Output of a DFT surrogate for materials that may not exist (not simulated directly)

Task: estimate the ML-PBEsol result for B12Mn2TaTb2Y (space group Cmmm, No. 65).
Answer: resistivity ρ at 300 K 33.9 uOhm cm

Task: estimate the ML-r2SCAN+rVV10 result for monolayer SnSe2 supported on Ti(10-11).
Answer: unrelaxed interfacial cleavage energy 7.44 J/m^2

Task: estimate the ML-r2SCAN+rVV10 with HSE06 band edges result for an Au(100) contact to InGaAs2(001) [zincblende (100)] (remark: this method failed a lab check).
Answer: n-type SBH 0.22 eV

Q: What does ML-r2SCAN+rVV10 give for AuS2V (space group P31m, No. 157)?
A: The compression modulus is 91 GPa.